Estimates, from a fitted model

ML-estimated thermal conductivity [W/(m K)]:
Nb₃Bi₂S₂: 3.7
RbNa₃Cr₃F₁₃: 1.7
cubic YAsPd (F4̄3m, cubic): 2.4
SrNb₄O₁₁: 2.1
V₁.₈Te₀.₂O₅: 2.7
ordered Ga₀.₅Al₂.₅S₄: 1.8
Sb2Sn3Te6: 0.57
Y₀.₉La₀.₁OF: 4.2
Au2O: 3.8
Fe₂Sn₃: 4.7
EuIr2: 11
Er₃InS₆: 1.7
K₆Mo₆Se₂O₂₅: 1.5
cubic In₇Ga₀.₉₂Al₀.₀₈P₈ (F4̄3m, cubic): 13
Li6Ni16As7: 13
BaSrTiAl₄O₁₀: 2.1
PbBr₄: 0.55
Cd₀.₇₈Sr₀.₂₂F₂: 1.6
HfCu₂S₂: 2.7
orthorhombic SiAg₂S₃ (Cmce, orthorhombic): 0.28
Ge₉B₂N₁₄: 17
La₃In₀.₉₂Al₀.₀₈Ge₀.₅S₇: 0.9
CeAlAg: 9
Cs₁.₉Rb₀.₁AgBiBr₆: 0.34